# Output of a DFT surrogate for possibly hypothetical materials

NaSbO3/NaTaO3 on Sr0.5Pb0.5ZrO3(001) by an ML model of a dielectric-dependent hybrid + spin-orbit coupling (remark: this method failed a lab check) → electron barrier from NaSbO₃ into NaTaO₃ 1.63 eV
cubic strontium titanate (100)/rhombohedral indium monoselenide (0001) by ML-r2SCAN+rVV10 (remark: this method failed a lab check) → ideal work of separation 0.37 J m-2
a-LaZrOxNy (La:Zr = 56:44, O:N = 70:30) by ML-r2SCAN with HSE06's shift (remark: a learned potential made the glass; this method failed a lab check) → predicted optical band gap (Tauc) 3.30 eV
Zr₃Al [Cm, #8] by ML-DFT (r2SCAN) → bulk modulus B_0 99 GPa
Sc4SiS2 [Cmc21], (001) surface by ML-r2SCAN+rVV10 → surface energy per unit area 1.33 J m-2
AgFeHfTi₂Mo₁₈S₄₁ [P1, #1] by ML-DFT (r2SCAN) → formation energy from the elements -0.95 eV/atom
In₀.₈₇₅Ga₀.₁₂₅As₀.₄₃₇₅P₀.₅₆₂₅–HgₓZn₁₋ₓSe (x = 0.5625) heterointerface on AlAs₀.₈₇₅Sb₀.₁₂₅(001) by ML-HSE06 + spin-orbit coupling (remark: this method failed a lab check) → hole barrier from In₀.₈₇₅Ga₀.₁₂₅As₀.₄₃₇₅P₀.₅₆₂₅ into Hg₀.₅₆₂₅Zn₀.₄₃₇₅Se 0.22 eV
BaPt(VO4)2 [C2/m], (11-2) surface, from the bulk band edges by ML-DFT (r2SCAN) → IP 7.02 eV
(110) In₂MgThSe₆ surface [P2₁/c, #14] by ML-r2SCAN+rVV10 → surface energy per unit area 0.55 J m-2
dititanium nitride/AlGaAs₂(110) Schottky junction by ML-DFT (r2SCAN) → interfacial energy 1.13 J m-2
BaIn₂O₄ [Pnma, #62], N_O center by ML-r2SCAN with HSE06 band edges (remark: further charges may be stable) → (0/+) CTL above the VBM 0.97 eV
tantalum hemicarbide/SiGe(001) Schottky junction by ML-r2SCAN with HSE06 band edges (remark: this method failed a lab check) → electron barrier height 0.53 eV
InThSe₂ [P4/mmm, #123] by ML-DFT (PBEsol) → predicted bandgap 0.00 eV
Y₂Ir₂Al [Cmce, #64] by ML-DFT (r2SCAN) → predicted bandgap 0.00 eV
cobalt(101̄0)/1L-GaS by ML-r2SCAN+rVV10 with HSE06 band edges (remark: this method failed a lab check) → electron barrier height 0.66 eV
LiLu₂Te₄ [R3̄m, #166] by ML-r2SCAN+rVV10 → modulus of rigidity (G) 11.8 GPa